Surrogate-model predictions

* Pm-3n W(100) on C2/m NbTe2(10-1): ML-predicted r²SCAN+rVV10 work of separation 2.11 J m⁻²
* Li(100) on a MgS(100) substrate: ML-predicted r²SCAN+rVV10 (remark: this method failed a lab check: work of separation) work of separation 0.58 J m⁻²